* Ba2LaNbO6 in R-3: ML-HSE06 estimated least direct gap 4.8 eV
* MoNa4O2As2 in P-1: ML-r²SCAN estimated least direct gap 1.3 eV
* Sc3Cd3N5 in P2/m: ML-HSE06 estimated least direct gap 1.6 eV
* Sr2Bi2AtIO4 in Cmcm: ML-HSE06+D3 estimated least direct gap 2.9 eV